Learned estimates of DFT results for materials that may not exist

Calculations on Tl4SnAt6 (No. 55) with ML-HSE06 yield an estimated least direct gap with spin-orbit coupling of 1.3 eV.
With ML-r2SCAN+rVV10, we obtain for C10H10BiBr5B2 (P-1) an estimated least direct gap with spin-orbit coupling of 2.5 eV.
With ML-r²SCAN, we obtain for Ni2Ta8O15 (No. 15) an estimated least direct gap with spin-orbit coupling of 0.5 eV.
With ML-r²SCAN, we obtain for RbPb2IO6 (P21/c) an estimated least direct gap with spin-orbit coupling of 3.3 eV.
With ML-HSE06, we obtain for PbCa2O4 (No. 12) an estimated least direct gap with spin-orbit coupling of 3.0 eV.
Calculations on FrAgGeF6 (No. 149) with ML-r²SCAN yield an estimated least direct gap with spin-orbit coupling of 3.3 eV.
Calculations on MgSiN2 (I-42d) with ML-GW (G₀W₀@r2SCAN) yield an estimated least direct gap with spin-orbit coupling of 5.9 eV.
With ML-HSE06, we obtain for HgIO4 (No. 88) an estimated least direct gap with spin-orbit coupling of 2.1 eV.
With ML-HSE06, we obtain for K4Na2BiP (P-6m2) an estimated least direct gap with spin-orbit coupling of 0.3 eV.
Calculations on TlNaZrTe3 (No. 12) with ML-HSE06 yield an estimated least direct gap with spin-orbit coupling of 0.7 eV.
With ML-r²SCAN, we obtain for layered perovskite K2SrTa2O7 an estimated least direct gap with spin-orbit coupling of 3.0 eV.
Calculations on Fr8HSeBr9 (C2/m) with ML-r2SCAN+rVV10 yield an estimated least direct gap with spin-orbit coupling of 3.0 eV.